Estimated by a model fitted to DFT

o-HfO2 in Pca21, S_O-Na_i complex
functional: estimated HSE06
binding energy associated with S_O(-1) + Na_i(-1) → S_O–Na_i(-2): 0.49 eV

β-SiC, Bi_Si-Cu_i complex
functional: surrogate HSE06
defect-pair binding energy for Bi_Si(+1) + Cu_i(+1) → Bi_Si–Cu_i(+2): -0.41 eV